Machine-learning estimates, not calculations

ML-predicted HSE06 hybrid DFT gives interstitial K next to interstitial K in 3C-SiC in F-43m a binding energy Eb for (K(i)–K(i))²⁺ formed from K(i)⁺ + K(i)⁺ (> 0 is attractive) of -0.31 eV.